ML estimates (not first-principles results):

Compound & Symmetry & System & Method & Remark & Result \\
\hline
amorphous Zn47Si27W16Ge10 oxide & - & - & ML-r2SCAN & a learned potential made the glass & static dielectric constant 9 \\
Cs$_2$HfNb$_2$WO$_{11}$ & P$\bar{4}$m2 & - & ML-r2SCAN+rVV10 & - & estimated bandgap energy 2.7 eV \\
ZnInVO$_4$F$_2$ & Pna2$_1$ & aluminum replacing zinc (Al$_{Zn}$) & ML-r2SCAN with HSE06 band edges & further charges may be stable & (0/−) CTL above the VBM 4.3 eV \\
Zn(0001) on LiYF4(101) (scheelite structure) & - & - & ML-r2SCAN+rVV10 & this method failed a lab check & W$_{sep}$ 0.3 J/m^2 \\
amorphous P64Ti36 oxide & - & - & ML-r2SCAN+rVV10 & a learned potential made the glass & Young's modulus 65 GPa \\
Al5V3C5 & P21 & - & ML-r2SCAN & - & B$_0$ 171 GPa \\
Nb$_5$Ge$_3$C & P6$_3$/mcm & - & ML-r2SCAN+rVV10 & - & B$_0$ 206 GPa \\
amorphous Fe29Co29B27Ta15 & - & - & ML-r2SCAN & a learned potential made the glass & ΔE$_{form}$ -0.1 eV per atom \\
LaAl$_{0.75}$Lu$_{0.25}$O$_3$/PbZr$_{0.5}$Ti$_{0.5}$O$_3$ heterostructure, coherently strained to (001)-oriented SrTiO$_3$ & - & - & an ML model of a dielectric-dependent hybrid with spin–orbit coupling & this method failed a lab check & valence band offset of LaAl$_{0.75}$Lu$_{0.25}$O$_3$ with respect to PbZr$_{0.5}$Ti$_{0.5}$O$_3$ -0.8 eV \\
Mg$_3$Pt gate electrode on a-Al$_2$O$_3$, with 7 interfacial O atoms per nm² & - & - & ML-r2SCAN & a learned potential made the glass & work of separation W$_{sep}$ without relaxation 3.0 J/m^2 \\
rhodium copper germanide (Rh$_4$Cu$_5$Ge$_4$) & I4/m & - & ML-r2SCAN & - & bare plasma frequency ω$_{pl}$ 3.8 eV \\
MgGaCrO4 & Pc & - & ML-r2SCAN+U & - & shear modulus μ 102 GPa \\
silver copper niobium telluride (AgCu$_2$NbTe$_4$) & P$\bar{4}$2$_1$c & - & ML-r2SCAN+rVV10 & - & B$_0$ 31 GPa \\
(110)-oriented intermetallic HfFeNi$_4$ surface & F$\bar{4}$3m & - & ML-r2SCAN & - & r2SCAN-calculated nitrogen adsorption energy ΔE_N -1.5 eV \\
InAg$_2$PdSe$_2$O$_8$ & P$\bar{1}$ & - & ML-r2SCAN & - & shear modulus μ 18 GPa \\
NaRu(SO$_4$)F·2H$_2$O & P2$_1$/m & - & ML-r2SCAN+U & - & shear modulus μ 21 GPa \\
InGaP (43.75% In)/InAlP (75% In) heterostructure, coherently strained to (001)-oriented In$_{0.625}$Al$_{0.375}$As & - & - & ML-HSE06 with spin–orbit coupling & this method failed a lab check & valence band offset of In$_{0.4375}$Ga$_{0.5625}$P with respect to In$_{0.75}$Al$_{0.25}$P 0.3 eV \\
aluminum rhenium technetium germanide (Al$_4$ReTc$_3$Ge$_4$) & P$\bar{1}$ & - & ML-r2SCAN & - & electron effective mass m* 1.1 m_e \\
Mn & P4132 & dilute Ge solute & ML-r2SCAN & - & solution energy relative to the elemental solute -0.6 eV \\
CaPt2Ge2 & I4/mmm & (103) surface & ML-r2SCAN & - & r2SCAN-calculated hydrogen adsorption energy ΔE_H 0.0 eV \\
Fd$\bar{3}$m HfMo$_2$(110) on P4$_2$/nmc ZrO$_2$(100), lattice match 3 & - & - & ML-r2SCAN+rVV10 & this method failed a lab check & W$_{sep}$ 2.6 J/m^2 \\
MgSeTe (25% Te)/Al$_{0.625}$Ga$_{0.375}$As$_{0.4375}$Sb$_{0.5625}$ heterostructure, coherently strained to (110)-oriented AlAs$_{0.4375}$P$_{0.5625}$ & - & - & ML-HSE06 with spin–orbit coupling & this method failed a lab check & valence band offset of MgSe$_{0.75}$Te$_{0.25}$ with respect to Al$_{0.625}$Ga$_{0.375}$As$_{0.4375}$Sb$_{0.5625}$ -1.6 eV \\
Fe2AsP3 & Pm & - & ML-HSE06 & - & high-frequency dielectric constant 16 \\
Nb-Hf-O glass (cation ratio Nb:Hf = 63:37) & - & - & ML-r2SCAN+rVV10 & a learned potential made the glass & mass density 5.9 g/cm³ \\